| crystal | method | remark | predicted band gap including tail states [eV] |
|---|---|---|---|
| amorphous 75.8SiO2-13.7La2O3-10.6Y2O3 (mol%) | ML-hybrid DFT (HSE06) | a learned potential made the glass | 5.82 |